CaFeSF (P4/nmm, tetragonal)
functional: ML-r2SCAN meta-GGA
m_h: 3.8 mₑ

MgWO4(010) grown on Rb2PtS2(011)
functional: ML-r2SCAN+rVV10
remark: this method failed a lab check
work per unit area to separate the interface into two free surfaces: 0.49 J/m²

amorphous In27Se73
functional: ML-r2SCAN+rVV10
remark: a learned potential made the glass
formation energy: -0.35 eV atom⁻¹

In0.625Al0.0625Ga0.3125As/AlSb0.875As0.125 heterojunction, strained to GaSb (001)
functional: ML-HSE06 + spin-orbit coupling
remark: this method failed a lab check
conduction band offset E_c(AlAs0.125Sb0.875) − E_c(In0.625Al0.0625Ga0.3125As): 1.26 eV

CdNiP2O7 (C2), P migration by the vacancy mechanism, charge: 2, path: the easiest
functional: ML-r2SCAN on a learned potential's paths
migration energy barrier: 2.12 eV

melt-quenched amorphous Ti26.1B8.8Ba5.2O38.3N21.6
functional: ML-r2SCAN meta-GGA
remark: a learned potential made the glass
DC dielectric constant: 22.5

K5Pb3As3 (Pnma, orthorhombic), (021)-oriented surface
functional: ML-r2SCAN+rVV10
valence band maximum below the vacuum level: 2.59 eV

amorphous Ge33In24Se19S24
functional: ML-r2SCAN+rVV10
remark: a learned potential made the glass
modulus of elasticity: 41.4 GPa

melt-quenched amorphous Te19.4Ti10.5Ta3O67.2
functional: ML-r2SCAN+rVV10
remark: a learned potential made the glass
density: 5.30 g/cm^3

In0.5625Ga0.4375As0.875P0.125/Cd0.6875Mg0.3125S0.125Se0.875 heterojunction, strained to In0.375Ga0.625As (001)
functional: ML-HSE06 + spin-orbit coupling
remark: this method failed a lab check
valence band offset E_v(In0.5625Ga0.4375As0.875P0.125) − E_v(Cd0.6875Mg0.3125S0.125Se0.875): 1.03 eV

KGa4CN3 (Pmm2, orthorhombic), (010)-oriented surface
functional: ML-r2SCAN meta-GGA
surface formation energy: 0.57 J/m²

ZrFePo (F-43m, cubic)
functional: ML-r2SCAN meta-GGA
enthalpy of formation: -0.14 eV atom⁻¹